ML-DFT (r2SCAN) predicts that Re2NiSi2 (Imma) has a permittivity at 633 nm (ε1) of 6.6.
ML-DFT (r2SCAN) gives Ga8Na3 (Immm) a cohesive energy of 2.50 eV/atom.
ML-r2SCAN+rVV10 predicts that zinc-blende BeTe (110) covered by cubic InAs (110) has a shortest distance across of 2.24 Å.
ML-DFT (r2SCAN) predicts that Ga2In5Cu (Cm) has a spin polarisation of current of 15 %.
ML-DFT (r2SCAN) predicts that Ga10SrBa (Pmmm) has a reflectance (dip in reflectance) of 65.4 %.
ML-hybrid DFT (HSE06) predicts that WCa6O6F6 (R-3) has a predicted least direct gap of 5.26 eV.
ML-r2SCAN with HSE06 band edges gives Eu on Zn's site in CdZnSi2P4 (I-4) (in the growth that favours it most) (remark: further charges may be stable) a formation energy with Fermi level at valence band top (charge +2) of 1.94 eV.
ML-DFT (r2SCAN) gives Ga3SnW4La2 (P-4m2) a universal anisotropy index of 0.43.
ML-DFT (r2SCAN) gives Sr3BeS4 (I-42m) (at 300 K) a lattice thermal conductivity in 100 nm grains of 1.74 W/(m K).
ML-DFT (r2SCAN) gives Al3PdLa2 (P63/mmc) a reflectance (450 nm) of 59.5 %.
ML-DFT (r2SCAN) gives ZnBeS2 (I-42d) a hole mass (in the ab plane) of 0.78 m_e.
ML-r2SCAN+rVV10 gives C35H24N2O14Ir2 (P-1) a gap slope with pressure of -25 meV/GPa.